compound  symmetry  theory  formation energy [eV per atom]
IrCu4Zn3  Immm  ML-r2SCAN meta-GGA  -0.10
Hg7Ir2S2  Imm2, orthorhombic  ML-r2SCAN meta-GGA  0.01
Li3Ag2RhSc2In4O12  C2/m, monoclinic  ML-r2SCAN meta-GGA  -1.99
SnTaO3  C2, monoclinic  ML-r2SCAN meta-GGA  -2.42
Na2CeUSe4  P2/m, monoclinic  ML-r2SCAN+rVV10  -1.76
CaCr3Ru3O17  P3, trigonal  ML-r2SCAN meta-GGA  -1.59
Y4Zn4InAg3  C2, monoclinic  ML-r2SCAN meta-GGA  -0.38
CsInTe2  I-42d  ML-r2SCAN meta-GGA  -0.90
Sc2WC2  C222_1, orthorhombic  ML-r2SCAN meta-GGA  -0.56
ErU2Al17Fe8Co  P3m1  ML-vdW-DF-cx  -0.34
MnIn17Al18P36  Pm, monoclinic  ML-DFT (PBEsol)  -0.39
ZrHf2TiN4  P2/m, monoclinic  ML-r2SCAN meta-GGA  -1.91
InAlSiS  Cc  ML-r2SCAN+rVV10  -0.38
Ni4CuZn7  P-1, triclinic  ML-r2SCAN meta-GGA  -0.17
K2TaVSe5S5  Cc, monoclinic  ML-r2SCAN+rVV10  -0.88
SrRu2Si2  Fddd, orthorhombic  ML-r2SCAN meta-GGA  -0.70